## GaP0.0625As0.9375–Al0.625Ga0.375As0.875Sb0.125 heterointerface, pseudomorphic on InAs(001)
ML-HSE06 + spin-orbit coupling results
remark: this method failed a lab check
VBO (GaAs0.9375P0.0625 − Al0.625Ga0.375As0.875Sb0.125): 0.23 eV

## In0.375Ga0.625As0.4375P0.5625/In0.1875Al0.8125As on Si0.375Ge0.625(001)
ML-HSE06 + spin-orbit coupling results
remark: this method failed a lab check
VBO (In0.375Ga0.625As0.4375P0.5625 − In0.1875Al0.8125As): 0.18 eV

## Al0.5In0.5As–AlAs0.1875P0.25Sb0.5625 heterointerface, pseudomorphic on In0.875Ga0.125P(110)
ML-HSE06 + spin-orbit coupling results
remark: this method failed a lab check
VBO (In0.5Al0.5As − AlAs0.1875P0.25Sb0.5625): -0.28 eV

## Al0.125Ga0.875As0.9375P0.0625–Al0.75Ga0.25As0.8125P0.1875 heterointerface, pseudomorphic on GaAs(110)
ML-HSE06 + spin-orbit coupling results
remark: this method failed a lab check
VBO (Al0.125Ga0.875As0.9375P0.0625 − Al0.75Ga0.25As0.8125P0.1875): 0.41 eV

## InP0.5As0.5–GaAs heterointerface, pseudomorphic on GaAs(001)
ML-HSE06 + spin-orbit coupling results
remark: this method failed a lab check
VBO (InAs0.5P0.5 − GaAs): 0.07 eV

## In0.1875Al0.0625Ga0.75As–In0.0625Al0.5625Ga0.375As0.75P0.25 heterointerface, pseudomorphic on GaAs(001)
ML-HSE06 + spin-orbit coupling results
remark: this method failed a lab check
VBO (In0.1875Al0.0625Ga0.75As − In0.0625Al0.5625Ga0.375As0.75P0.25): 0.45 eV

## Si0.25Ge0.75/Si0.8125Ge0.1875 on Si(001)
ML-HSE06 + spin-orbit coupling results
remark: this method failed a lab check
VBO (Si0.25Ge0.75 − Si0.8125Ge0.1875): 0.59 eV

## ZnTe0.125Se0.875–In0.5Al0.1875Ga0.3125As heterointerface, pseudomorphic on GaAs(001)
ML-HSE06 + spin-orbit coupling results
remark: this method failed a lab check
VBO (ZnSe0.875Te0.125 − In0.5Al0.1875Ga0.3125As): -0.70 eV

## Ga0.875In0.125As–Ge heterointerface, pseudomorphic on InP(001)
ML-HSE06 + spin-orbit coupling results
remark: this method failed a lab check
VBO (In0.125Ga0.875As − Ge): -0.51 eV

## GaSb0.9375As0.0625–In0.625Al0.125Ga0.25As heterointerface, pseudomorphic on AlSb(001)
ML-HSE06 + spin-orbit coupling results
remark: this method failed a lab check
VBO (GaAs0.0625Sb0.9375 − In0.625Al0.125Ga0.25As): 0.47 eV

## Si0.09375Ge0.8125Sn0.09375/ZnSe on ZnS0.75Te0.25(001)
ML-HSE06 + spin-orbit coupling results
remark: this method failed a lab check
VBO (Si0.09375Ge0.8125Sn0.09375 − ZnSe): 1.69 eV

## Al0.6875In0.3125P–In0.25Al0.25Ga0.5As0.3125P0.6875 heterointerface, pseudomorphic on AlAs0.8125P0.1875(001)
ML-HSE06 + spin-orbit coupling results
remark: this method failed a lab check
VBO (In0.3125Al0.6875P − In0.25Al0.25Ga0.5As0.3125P0.6875): -0.40 eV

## In0.8125Ga0.1875As/Al0.0625Ga0.9375As0.5625Sb0.4375 on GaSb(001)
ML-HSE06 + spin-orbit coupling results
remark: this method failed a lab check
VBO (In0.8125Ga0.1875As − Al0.0625Ga0.9375As0.5625Sb0.4375): -0.36 eV

## CdS–GaSb0.3125P0.6875 heterointerface, pseudomorphic on GaAs0.5P0.5(110)
ML-HSE06 + spin-orbit coupling results
remark: this method failed a lab check
VBO (CdS − GaP0.6875Sb0.3125): -1.52 eV

## Al0.75In0.25P–Al0.25Ga0.75As0.5P0.5 heterointerface, pseudomorphic on GaAs(001)
ML-HSE06 + spin-orbit coupling results
remark: this method failed a lab check
VBO (In0.25Al0.75P − Al0.25Ga0.75As0.5P0.5): -0.54 eV

## Cd0.125Zn0.875Se–Al0.9375In0.0625As heterointerface, pseudomorphic on Zn0.75Cd0.25Se(001)
ML-HSE06 + spin-orbit coupling results
remark: this method failed a lab check
VBO (Zn0.875Cd0.125Se − In0.0625Al0.9375As): -0.48 eV

## Ge0.5625Si0.4375–AlSb0.0625As0.9375 heterointerface, pseudomorphic on Si0.25Ge0.75(001)
ML-HSE06 + spin-orbit coupling results
remark: this method failed a lab check
VBO (Si0.4375Ge0.5625 − AlAs0.9375Sb0.0625): 0.63 eV

## In0.625Al0.375As0.3125P0.6875–Ge0.6875Si0.3125 heterointerface, pseudomorphic on GaAs(110)
ML-HSE06 + spin-orbit coupling results
remark: this method failed a lab check
VBO (In0.625Al0.375As0.3125P0.6875 − Si0.3125Ge0.6875): -0.69 eV

## In0.5625Ga0.4375As/Al0.9375Ga0.0625As0.3125Sb0.6875 on In0.375Al0.625As(001)
ML-HSE06 + spin-orbit coupling results
remark: this method failed a lab check
VBO (In0.5625Ga0.4375As − Al0.9375Ga0.0625As0.3125Sb0.6875): -0.23 eV

## Ge0.8125Si0.1875–Ge0.5625Si0.4375 heterointerface, pseudomorphic on Si(001)
ML-HSE06 + spin-orbit coupling results
remark: this method failed a lab check
VBO (Si0.1875Ge0.8125 − Si0.4375Ge0.5625): 0.26 eV

## In0.125Ga0.875As/Si0.375Ge0.625 on GaAs(001)
ML-HSE06 + spin-orbit coupling results
remark: this method failed a lab check
VBO (In0.125Ga0.875As − Si0.375Ge0.625): -0.22 eV

## InP–Hg0.25Zn0.375Mg0.375S0.0625Se0.9375 heterointerface, pseudomorphic on InP(001)
ML-HSE06 + spin-orbit coupling results
remark: this method failed a lab check
VBO (InP − Hg0.25Zn0.375Mg0.375S0.0625Se0.9375): 0.45 eV

## Al0.6875Ga0.3125As0.1875Sb0.8125–Ga0.0625In0.9375P heterointerface, pseudomorphic on GaAs(001)
ML-HSE06 + spin-orbit coupling results
remark: this method failed a lab check
VBO (Al0.6875Ga0.3125As0.1875Sb0.8125 − In0.9375Ga0.0625P): 1.02 eV

## In0.25Al0.75N/In0.1875Al0.8125N on Al0.5Ga0.5N(0001)
ML-HSE06 + spin-orbit coupling results
remark: this method failed a lab check
VBO (In0.25Al0.75N − In0.1875Al0.8125N): 0.13 eV

## Hg0.25Zn0.75S0.0625Te0.9375–InP0.375As0.625 heterointerface, pseudomorphic on In0.25Al0.75As(001)
ML-HSE06 + spin-orbit coupling results
remark: this method failed a lab check
VBO (Hg0.25Zn0.75S0.0625Te0.9375 − InAs0.625P0.375): 0.38 eV

## Al0.6875In0.3125As–Al0.5Ga0.5As0.625Sb0.375 heterointerface, pseudomorphic on InP(001)
ML-HSE06 + spin-orbit coupling results
remark: this method failed a lab check
VBO (In0.3125Al0.6875As − Al0.5Ga0.5As0.625Sb0.375): -0.44 eV

## Ga0.8125In0.1875As–CdS heterointerface, pseudomorphic on InP(001)
ML-HSE06 + spin-orbit coupling results
remark: this method failed a lab check
VBO (In0.1875Ga0.8125As − CdS): 1.45 eV

## Ga0.75In0.25P–Ga0.1875Al0.8125As heterointerface, pseudomorphic on InP(001)
ML-HSE06 + spin-orbit coupling results
remark: this method failed a lab check
VBO (In0.25Ga0.75P − Al0.8125Ga0.1875As): 0.15 eV

## AlAs–ZnSe heterointerface, pseudomorphic on GaAs(001)
ML-HSE06 + spin-orbit coupling results
remark: this method failed a lab check
VBO (AlAs − ZnSe): 0.46 eV

## GaAs–Ga0.8125Al0.1875As heterointerface, pseudomorphic on In0.625Al0.375P(001)
ML-HSE06 + spin-orbit coupling results
remark: this method failed a lab check
VBO (GaAs − Al0.1875Ga0.8125As): 0.12 eV

## GaSb/AlAs0.25Sb0.75 on In0.375Ga0.625As(001)
ML-HSE06 + spin-orbit coupling results
remark: this method failed a lab check
VBO (GaSb − AlAs0.25Sb0.75): 0.67 eV

## Al0.9375Ga0.0625Sb/AlAs0.1875Sb0.8125 on GaSb(001)
ML-HSE06 + spin-orbit coupling results
remark: this method failed a lab check
VBO (Al0.9375Ga0.0625Sb − AlAs0.1875Sb0.8125): 0.12 eV